Approximate values from a learned model for possibly hypothetical materials

Task: estimate the ML-r2SCANh result for NbBaAs₃Br₂O₁₃ [Fmm2, no. 42].
Answer: clamped-ion dielectric permittivity ε(∞) 3.27

Task: estimate the ML-r2SCAN and HSE06 result for Ta₂ZnCuO₇ [P2₁3, no. 198].
Answer: clamped-ion dielectric permittivity ε(∞) 4.36